In0.125Al0.6875Ga0.1875N/In0.1875Ga0.8125N on In0.125Ga0.875N(0001); ML-HSE06 + SOC (remark: this method failed a lab check); conduction band offset of In$_{0.1875}$Ga$_{0.8125}$N with respect to In$_{0.125}$Al$_{0.6875}$Ga$_{0.1875}$N: -0.89 eV
amorphous Ge$_{0.46}$Sb$_{0.26}$Te$_{0.24}$As$_{0.04}$; ML-r2SCAN+rVV10 (remark: a learned potential made the glass); Young's modulus: 38.9 GPa
Au(111) on CaO(001) (rock salt structure); ML-r2SCAN+rVV10 (remark: this method failed a lab check); interface separation energy: 0.82 J/m2
Ni$_{2}$GeSe$_{2}$ [Pnma, No. 62]; ML-r²SCAN; predicted energy gap: 0.00 eV
1L-MoSe$_{2}$ on a Zn (0001) electrode; ML-r2SCAN+rVV10; unrelaxed work of adhesion: 0.46 J/m2
CsSm(CO$_{3}$)$_{2}$ [C2/c, No. 15], substitutional Cd on the Sm site; ML-HSE (remark: further charges may be stable; 4f levels left out); acceptor ionization energy (-1/0): 0.98 eV
amorphous S$_{0.69}$Si$_{0.16}$Sb$_{0.15}$; ML-r2SCAN+rVV10 (remark: a learned potential made the glass); formation energy per atom (E$_{form}$): -0.33 eV/atom
Zr2W2C2O13 [P1], (001) surface, from the bulk band edges; ML-HSE; E$_{vac}$ − E$_{VBM}$: 8.36 eV
PtGa$_{2}$Te$_{4}$ [I4/m, No. 87], temperature: 300; ML-r2SCAN+rVV10; average lattice thermal conductivity κ$_{L}$ at room temperature without isotope scattering (Boltzmann transport equation, r2SCAN): 6.9 W/m·K
RaGdAgSe3 [C2/m]; ML-r2SCAN+rVV10; conduction-band effective mass: 0.48 m₀
Co$_{3}$CuPd$_{2}$Rh$_{2}$ [Fm$\bar{3}$m, No. 225]; ML-r²SCAN; unscreened plasma frequency: 5.54 eV
Nb$_{3}$C$_{2}$HS [Immm, No. 71]; ML-r²SCAN; shear modulus μ: 106 GPa
Ti$_{5}$Ge$_{3}$ on AlGaN$_{2}$ (0001); ML-r2SCAN with HSE06 band edges (remark: this method failed a lab check); φ$_{Bn}$: 0.85 eV
amorphous Co$_{0.71}$Ti$_{0.19}$Fe$_{0.1}$; ML-r²SCAN (remark: a learned potential made the glass; the modulus is about 15% above a fully relaxed glass's); Young's modulus: 151 GPa
La$_{2}$Y$_{2}$Ga$_{3}$CoO$_{12}$ [Pc, No. 7]; ML-HSE; electronic dielectric constant: 4.46
Y$_{2}$ScAl$_{6}$ [P6/mmm, No. 191], (30$\bar{3}$1) face; ML-r²SCAN; γ$_{surf}$: 1.36 J/m2
TlSrNbS$_{4}$ [Aea2, No. 41], (010) face; ML-r2SCAN+rVV10; E$_{vac}$ − E$_{VBM}$: 6.18 eV
SrIr$_{3}$Al$_{2}$ [P4/mmm, No. 123]; ML-r²SCAN; unscreened plasma frequency: 5.46 eV
ZnAl$_{2}$ [P$\bar{3}$m1, No. 164], (01$\bar{1}$1) face; ML-r²SCAN; workfunction: 4.11 eV
SiS2 [Fdd2], (120) surface, from the bulk band edges; ML-HSE; E$_{vac}$ − E$_{VBM}$: 7.64 eV
HeSi [Fd-3m]; ML-r²SCAN; ΔH$_{f}$: 0.05 eV/atom
amorphous Ge$_{0.45}$Ga$_{0.34}$Se$_{0.21}$; ML-r2SCAN+rVV10 (remark: a learned potential made the glass); formation energy per atom (E$_{form}$): -0.11 eV/atom
Ca$_{2}$CuSn$_{2}$ [Immm, No. 71], (001) face; ML-RPBE; *CO adsorption energy ΔE from RPBE: -0.56 eV
SrNiGe [P4/nmm, No. 129]; ML-r²SCAN; electron-phonon resistivity at 300 K: 40.1 micro-ohm cm
AlAs$_{1-x}$Sb$_{x}$ (x = 0.6875)/In$_{x}$Ga$_{1-x}$As (x = 0.5625) heterostructure, pseudomorphic on In$_{0.875}$Al$_{0.125}$As(001); ML-HSE06 + SOC (remark: this method failed a lab check); valence band offset of AlAs$_{0.3125}$Sb$_{0.6875}$ with respect to In$_{0.5625}$Ga$_{0.4375}$As: -0.03 eV
chalcopyrite BeSnP$_{2}$, P vacancy; ML-HSE (remark: further charges may be stable); ε(0/+1) − E$_{v}$: 0.69 eV
Ga$_{2}$TeS$_{4}$ [I4/m, No. 87]; ML-r2SCAN+rVV10; predicted energy gap: 2.01 eV
a-Al$_{2}$O$_{3}$–BaCo interface; ML-r²SCAN (remark: a learned potential made the glass; this method failed a lab check); WF_eff: 3.23 eV
YZn2 [P63/mmc]; ML-r²SCAN (remark: without LO-TO splitting); ω$_{max}$(Γ): 208 1/cm
Nb$_{6}$WPt [I4/mmm, No. 139]; ML-r²SCAN; unscreened plasma frequency: 4.89 eV
silver copper sulfide [Pnma, No. 62], substitutional Mg on the Cu site, in the growth limit that most favours this defect; ML-r2SCAN with HSE06 band edges (remark: further charges may be stable); formation energy ΔE$_{f}$ with the Fermi level at the center of the bandgap: 1.52 eV
melt-quenched amorphous Si24.7Sr5.1Ta4.5O65.7; ML-r²SCAN (remark: a learned potential made the glass); predicted band gap including tail states: 4.03 eV